These calculated values have been blurred a little, so none is exact

formula	space group	system	theory	remark	result
ZnO (zinc oxide)	P6$_{3}$mc	interstitial silicon diffusion, wurtzite, net charge +4	approximate HSE06	-	migration energy in the (0 0 1) plane 2.32 eV
corundum (alumina)	-	calcium–gallium defect pair ($\mathrm{Ca_{Al}}$–$\mathrm{Ga_{Al}}$)	approximate HSE06	-	pair binding energy for $\mathrm{Ca_{Al}}^{•}$ + $\mathrm{Ga_{Al}}^{×}$ ⇌ ($\mathrm{Ca_{Al}}$-$\mathrm{Ga_{Al}}$)$^{•}$ (energy cost of separating the pair) -0.28 eV
ZrSiO4	I41/amd	Al on Si's site next to F on O's site	approximate HSE06	-	pair binding energy for neutral pair from neutral constituents (energy cost of separating the pair) 6.34 eV
4H-silicon carbide	-	boron–hydrogen defect pair ($\mathrm{B_{C}}$–$\mathrm{H_{i}}$)	approximate HSE06	at or just beyond a band edge in HSE06	transition level ε(+1/0) measured from the VBM 0.22 eV